ML-r²SCAN+rVV10 shifted to the HSE06 gap gives Ge8H8N2O in P-1 a photon energy at which the direct absorption coefficient reaches 10 μm⁻¹ of 2.8 eV.
ML-r²SCAN+rVV10 shifted to the HSE06 gap gives AlSb2Se2Br4 in P-1, no. 2 a photon energy at which the direct absorption coefficient reaches 10 μm⁻¹ of 2.4 eV.
ML-r²SCAN+rVV10 shifted to the HSE06 gap predicts that C12H8B2I2 in C2/m, no. 12 has a photon energy at which the direct absorption coefficient reaches 10 μm⁻¹ of 2.8 eV.
ML-r²SCAN+rVV10 shifted to the HSE06 gap gives Ge5H10N2O6 in P2_1, no. 4 a photon energy at which the direct absorption coefficient reaches 10 μm⁻¹ of 5.2 eV.
ML-r²SCAN shifted to the HSE06 gap + SOC predicts that Rb2LiPaTe2S2 in Pnma, no. 62 has a photon energy at which the direct absorption coefficient reaches 10 μm⁻¹ of 2.3 eV.
ML-r²SCAN+rVV10 shifted to the HSE06 gap gives Ra3Ta2S8 in P-3m1 a photon energy at which the direct absorption coefficient reaches 10 μm⁻¹ of 3.1 eV.
ML-r²SCAN shifted to the HSE06 gap predicts that SrThZn3MoN6 in P6_3/mmc, no. 194 has a photon energy at which the direct absorption coefficient reaches 10 μm⁻¹ of 3.1 eV.
ML-r²SCAN+rVV10 shifted to the HSE06 gap gives NiInTe2 in I-42d, no. 122 a photon energy at which the direct absorption coefficient reaches 10 μm⁻¹ of 1.3 eV.
ML-r²SCAN shifted to the HSE06 gap predicts that Li2MoO4 in R-3 has a photon energy at which the direct absorption coefficient reaches 10 μm⁻¹ of 6.0 eV.
ML-r²SCAN+rVV10 shifted to the HSE06 gap gives K4OsSCl7 in Cmc21 a photon energy at which the direct absorption coefficient reaches 10 μm⁻¹ of 2.9 eV.
ML-r²SCAN+rVV10 shifted to the HSE06 gap predicts that In2AlSbS6 in C2/c, no. 15 has a photon energy at which the direct absorption coefficient reaches 10 μm⁻¹ of 2.9 eV.
ML-r²SCAN+rVV10 shifted to the HSE06 gap gives B12H9BrN4O in P-1, no. 2 a photon energy at which the direct absorption coefficient reaches 10 μm⁻¹ of 4.9 eV.
ML-r²SCAN+rVV10 shifted to the HSE06 gap predicts that C13H9ClN4O4 in P-1, no. 2 has a photon energy at which the direct absorption coefficient reaches 10 μm⁻¹ of 3.3 eV.
ML-r²SCAN shifted to the HSE06 gap gives AgPbAlF6 in P42_12, no. 90 a photon energy at which the direct absorption coefficient reaches 10 μm⁻¹ of 6.4 eV.
ML-r²SCAN+rVV10 shifted to the HSE06 gap predicts that Li2PbTeSe in P2_1/m, no. 11 has a photon energy at which the direct absorption coefficient reaches 10 μm⁻¹ of 2.4 eV.
ML-r²SCAN+U+rVV10 shifted to the HSE06 gap gives Cs12LiBi3Cl24 in P2_1/c, no. 14 a photon energy at which the direct absorption coefficient reaches 10 μm⁻¹ of 3.0 eV.
ML-r²SCAN+rVV10 shifted to the HSE06 gap predicts that Cs2HfInAg2Cl11 in R3, no. 146 has a photon energy at which the direct absorption coefficient reaches 10 μm⁻¹ of 4.7 eV.
ML-r²SCAN+rVV10 shifted to the HSE06 gap predicts that As4Au6SCl36F8 in Pm, no. 6 has a photon energy at which the direct absorption coefficient reaches 10 μm⁻¹ of 2.8 eV.
ML-r²SCAN shifted to the HSE06 gap gives CaCu2GeS4 in I-42m, no. 121 a photon energy at which the direct absorption coefficient reaches 10 μm⁻¹ of 3.1 eV.
ML-r²SCAN shifted to the HSE06 gap gives AcBiO3 in R3m, no. 160 a photon energy at which the direct absorption coefficient reaches 10 μm⁻¹ of 4.5 eV.
ML-r²SCAN shifted to the HSE06 gap gives MnZnSiSn2Se6 in P42/m a photon energy at which the direct absorption coefficient reaches 10 μm⁻¹ of 2.4 eV.
ML-r²SCAN+rVV10 shifted to the HSE06 gap predicts that LiUO3Cl in P2_1/m, no. 11 has a photon energy at which the direct absorption coefficient reaches 10 μm⁻¹ of 4.0 eV.
ML-r²SCAN+U+rVV10 shifted to the HSE06 gap predicts that nickel formate dihydrate in P2_1/c, no. 14 has a photon energy at which the direct absorption coefficient reaches 10 μm⁻¹ of 6.8 eV.
ML-r²SCAN+rVV10 shifted to the HSE06 gap gives CsK2Cu3Sb2 in R-3m, no. 166 a photon energy at which the direct absorption coefficient reaches 10 μm⁻¹ of 2.3 eV.
ML-r²SCAN shifted to the HSE06 gap gives LaMgAuP2 in P3m1 a photon energy at which the direct absorption coefficient reaches 10 μm⁻¹ of 1.8 eV.
ML-r²SCAN shifted to the HSE06 gap gives Rb2UAs2O9 in Pmmn, no. 59 a photon energy at which the direct absorption coefficient reaches 10 μm⁻¹ of 5.5 eV.
ML-r²SCAN+rVV10 shifted to the HSE06 gap gives Rb2PbBr2Cl2 in I4/mmm a photon energy at which the direct absorption coefficient reaches 10 μm⁻¹ of 4.0 eV.
ML-r²SCAN+U shifted to the HSE06 gap gives Zn2Sb3CrO8 in R-3m a photon energy at which the direct absorption coefficient reaches 10 μm⁻¹ of 3.3 eV.
ML-r²SCAN+rVV10 shifted to the HSE06 gap gives Cs2PbIBrCl2 in I4mm a photon energy at which the direct absorption coefficient reaches 10 μm⁻¹ of 3.8 eV.
ML-r²SCAN+rVV10 shifted to the HSE06 gap predicts that C14H18F2N2Pd in P-1, no. 2 has a photon energy at which the direct absorption coefficient reaches 10 μm⁻¹ of 4.8 eV.
ML-r²SCAN shifted to the HSE06 gap gives Ca2AuO2I in R-3m, no. 166 a photon energy at which the direct absorption coefficient reaches 10 μm⁻¹ of 4.2 eV.
ML-r²SCAN+U shifted to the HSE06 gap predicts that Ba8Mn4Br7F21 in R-3, no. 148 has a photon energy at which the direct absorption coefficient reaches 10 μm⁻¹ of 3.6 eV.